Values estimated by a neural network for known or invented materials (not calculations).

Compound, Symmetry, Method, Remark, Result
K2Rb3Dy2Al3O10, Pm, ML-DFT-HSE06, 4f levels left out, estimated Eg 5.10 eV
film of Mo3P on GaN(0001), -, ML-r2SCAN with HSE06 band edges, this method failed a lab check, electron barrier height 0.88 eV
Rb3LiZn2H8, "P-3m1, No. 164", ML-DFT-r2SCAN, -, CBM effective mass 0.57 m_0
GaAs/Al0.375Ga0.625As0.75Sb0.25 on GaAs(001), -, ML-HSE06 + SOC, this method failed a lab check, Ev(first layer) - Ev(second layer) -0.21 eV